This document contains no calculations or measurements, only machine-learned estimates of what each named method would give. Some random noise has been added.

Result for an extra Au atom between lattice sites at the interface between VGe2 (CrSi2 type) and Si(110) (remark: an idealized interface), ML-predicted r2SCAN level, interfacial segregation energy: -2.67 eV.
If ML-predicted r2SCAN is used for substitutional B on the Si site at an interface site in the Mg/Si(111) stack (remark: an idealized interface), the resulting interfacial segregation energy (energy at the preferred interface site, taking the semiconductor interior as zero) is about -0.6 eV.
For an interface between Er5Si3 and SiGe(001) containing one Te atom in place of a host Si atom (remark: an idealized interface), the best-site segregation energy (interface minus semiconductor interior) expected from ML-predicted r2SCAN is -2.0 eV.
In ML-predicted r2SCAN, the interface segregation energy associated with a single O interstitial at the interface of ScZn on Si(001) (remark: an idealized interface) is -1.5 eV.
Within ML-predicted r2SCAN, the minimum segregation energy (interface minus semiconductor interior, at the most favourable site) for an interface between Os (hcp) and Si(111) containing interstitial Zn (remark: an idealized interface) comes to -1.3 eV.
ML-predicted r2SCAN predicts the segregation energy (energy change on moving the dopant from inside the semiconductor to its most stable interface site) for one C atom in place of a host Ge atom at the interface that Ge(111) forms with Y5Ge3 (Mn5Si3 type) (remark: an idealized interface) to be -0.7 eV.
The table lists the ML-predicted r2SCAN interface segregation energy (referenced to the dopant inside the semiconductor, negative if the best interface site attracts it) for an interface between HfGe and Si(110) containing an interstitial Sc atom (remark: an idealized interface) as -2.9 eV.
When In occupying one Si site at the buried interface of Nb3Ge (A15)-covered Si(001) (remark: an idealized interface) is treated with ML-predicted r2SCAN, the interfacial segregation energy is -0.93 eV.
The entry for substitutional In at the Sr/SiGe(001) interface (remark: an idealized interface) records the ML-predicted r2SCAN interface segregation energy (lowest-energy interface site minus semiconductor bulk site) as -1.55 eV.
[ML-predicted r2SCAN] The dopant segregation energy for the amorphous Ta0.6Si0.4O2.3/Si(001) interface with S on a host lattice site (remark: an idealized interface; a learned potential made the glass) is about -1.1 eV.
Entry for the Al_Si substitutional defect at the interface between Zn (hcp) and Si(110) (remark: an idealized interface): ML-predicted r2SCAN interfacial segregation energy = -1.35 eV.
For reference, the ML-predicted r2SCAN interface segregation energy for a single Cr interstitial at the SiGe(110) face beneath a layer of Lu (remark: an idealized interface) is -2.9 eV.
The value we adopt for the ML-predicted r2SCAN segregation energy (final minus initial energy as the dopant leaves the semiconductor interior for the best interface site) of an interstitial Co atom at the interface that Si(001) forms with TiAl2 (remark: an idealized interface) is about -1.79 eV.
The ML-predicted r2SCAN value of the segregation energy (final minus initial energy as the dopant leaves the semiconductor interior for the best interface site) for Ta at an interstitial site at the interface of GdSi on Si(110) (remark: an idealized interface) is -2.97 eV.
The ML-predicted r2SCAN number for the segregation energy (minimum dopant energy over interface sites minus its energy within the semiconductor) of Ga on the Ge sublattice at the boundary between Ge(111) and a film of TaPd3 (relaxed from COD 1523443) (remark: an idealized interface) is -0.9 eV.
Density functional theory with ML-predicted r2SCAN puts the interfacial segregation energy for one Al atom in an interstitial position at the Si(001) face beneath a layer of YRh2 (relaxed from COD 1537870) (remark: an idealized interface) at -3.13 eV.
